# Estimates from a network trained on simulations for known or invented materials

| Crystal | Space group | Functional | Remark | Result |
|---|---|---|---|---|
| In0.0625Al0.9375As0.5P0.5/In0.25Al0.5625Ga0.1875As heterojunction, strained to In0.125Ga0.875As (001) | - | ML-HSE06 + SOC | this method failed a lab check | conduction band offset ΔE_c (positive if lower in In0.0625Al0.9375As0.5P0.5) 0.3 eV |
| Mg5Pd4In4 | I4/m | ML-r²SCAN | - | shear modulus G 25 GPa |